Approximate values from a learned model for possibly hypothetical materials

Calculations on bcc niobium(100) covered by tetragonal Zr3Te(101) with ML-r2SCAN+rVV10 yield a contact potential difference Φ(Zr3Te) − Φ(Nb) of -0.23 eV.
With ML-r2SCAN+rVV10, we obtain for rock-salt terbium monotelluride (100) covered by orthorhombic YGe(001) a contact potential difference Φ(YGe) − Φ(TbTe) of 0.00 eV.
Calculations on rhombohedral antimony(0001) covered by hexagonal NdGa2(0001) with ML-r2SCAN+rVV10 yield a contact potential difference Φ(NdGa2) − Φ(Sb) of -0.74 eV.
Calculations on AlB2-type ytterbium disilicide (11-20) covered by hexagonal cobalt(0001) with ML-r2SCAN+rVV10 yield a contact potential difference Φ(Co) − Φ(YbSi2) of 1.03 eV.
With ML-r2SCAN+rVV10, we obtain for cubic iridium(100) covered by tetragonal iron platinum (001), coincidence cell 3 a contact potential difference Φ(FePt) − Φ(Ir) of -1.17 eV.
With ML-r2SCAN+rVV10, we obtain for antiperovskite Ti3AlN(110) covered by orthorhombic Hf3AlN(001) a contact potential difference Φ(Hf3AlN) − Φ(Ti3AlN) of 0.52 eV.
With ML-r2SCAN+rVV10, we obtain for cubic yttrium phosphide (100) covered by hexagonal magnesium(10-11) a contact potential difference Φ(Mg) − Φ(YP) of -0.17 eV.
Calculations on hexagonal holmium(0001) covered by hexagonal LaGa2(0001) with ML-r2SCAN+rVV10 yield a contact potential difference Φ(LaGa2) − Φ(Ho) of 1.24 eV.
Calculations on P6/mmm SrPd5(0001) on Pm-3m TmTl(100), fit 3 with ML-r2SCAN+rVV10 yield a contact potential difference Φ(SrPd5) − Φ(TmTl) of 1.76 eV.
With ML-r2SCAN+rVV10, we obtain for Pm-3m Fe4N(111) on P-3m1 Ta2C(0001), fit 2 a contact potential difference Φ(Fe4N) − Φ(Ta2C) of 0.00 eV.
With ML-r2SCAN+rVV10, we obtain for monoclinic molybdenum dioxide (10-1) covered by B2 YAg(111), coincidence cell 4 a contact potential difference Φ(YAg) − Φ(MoO2) of -2.07 eV.
Calculations on hexagonal titanium(0001) covered by β′-TaRu(101) with ML-r2SCAN+rVV10 yield a contact potential difference Φ(TaRu) − Φ(Ti) of 0.01 eV.
Calculations on orthorhombic dimolybdenum carbide (010) covered by tetragonal tin(100) with ML-r2SCAN+rVV10 yield a contact potential difference Φ(Sn) − Φ(Mo2C) of -0.26 eV.
With ML-r2SCAN+rVV10, we obtain for bcc tantalum(110) covered by hexagonal Pt2Si3(0001) a contact potential difference Φ(Pt2Si3) − Φ(Ta) of -0.52 eV.
Calculations on P63/mmc Cd(0001) on P6/mmm YCu5(10-10) with ML-r2SCAN+rVV10 yield a contact potential difference Φ(Cd) − Φ(YCu5) of 0.12 eV.
With ML-r2SCAN+rVV10, we obtain for orthorhombic Nb5B6(010) covered by fcc platinum(111), coincidence cell 2 a contact potential difference Φ(Pt) − Φ(Nb5B6) of 1.67 eV.